Within ML-r2SCAN, tetragonal As5Ir8Te (I-4) is found to have a highest plasma frequency ωp in any direction of 2.68 eV. rhombohedral BeDy3S7Zr (R-3m) was studied in ML-r2SCAN+rVV10, where its highest plasma frequency ωp in any direction equals 2.46 eV.